# ML estimates for known or invented materials (not simulated directly)

Calculations on amorphous Se48Nb36Te16 oxide with ML-r²SCAN (remark: a learned potential made the glass) yield a dielectric constant κ (static) of 19.
With ML-r²SCAN, we obtain for amorphous B51Ta49 oxide (remark: a learned potential made the glass) a dielectric constant κ (static) of 11.
Calculations on SiO2–HfO2–La2O3 glass (86.5 mol% SiO2, 9.4 mol% HfO2, 4.2 mol% La2O3) with ML-r²SCAN (remark: a learned potential made the glass) yield a dielectric constant κ (static) of 5.7.
With ML-r²SCAN, we obtain for TiO2–GeO2–Nb2O5 glass (46.9 mol% TiO2, 38.9 mol% GeO2, 14.3 mol% Nb2O5) (remark: a learned potential made the glass) a dielectric constant κ (static) of 16.
With ML-r²SCAN, we obtain for HfO2–Y2O3 glass (91.3 mol% HfO2, 8.7 mol% Y2O3) (remark: a learned potential made the glass) a dielectric constant κ (static) of 19.
With ML-r²SCAN, we obtain for Al2O3–ZrO2–TiO2 glass (69.5 mol% Al2O3, 25.4 mol% ZrO2, 5.1 mol% TiO2) (remark: a learned potential made the glass) a dielectric constant κ (static) of 11.
Calculations on amorphous In53Si36Hf11 oxide with ML-r²SCAN (remark: a learned potential made the glass) yield a dielectric constant κ (static) of 11.
Calculations on amorphous Hf81Sr13Si6 oxynitride with 6% N with ML-r²SCAN (remark: a learned potential made the glass) yield a dielectric constant κ (static) of 17.
With ML-r²SCAN, we obtain for Ta2O5–TiO2–La2O3 glass (31.4 mol% Ta2O5, 57.1 mol% TiO2, 11.4 mol% La2O3) (remark: a learned potential made the glass) a dielectric constant κ (static) of 24.
With ML-r²SCAN, we obtain for Si0.48B0.43In0.09O1.38N0.24 glass (remark: a learned potential made the glass) a dielectric constant κ (static) of 5.0.
Calculations on amorphous Nb67Zr33 oxide with ML-r²SCAN (remark: a learned potential made the glass) yield a dielectric constant κ (static) of 23.
Calculations on Al2O3–TiO2–Ta2O5 glass (27.8 mol% Al2O3, 49.6 mol% TiO2, 22.6 mol% Ta2O5) with ML-r²SCAN (remark: a learned potential made the glass) yield a dielectric constant κ (static) of 17.